Machine-learning estimates for known or invented materials (not first-principles results):

We ran ML-DFT (r2SCAN) on Y$_{4}$Al$_{8}$V$_{3}$RuRh$_{4}$ [No. 156] (remark: probably metallic, and in good metals electrons carry most of the heat) and found that its amorphous limit of the lattice thermal conductivity is 0.95 W/m-K.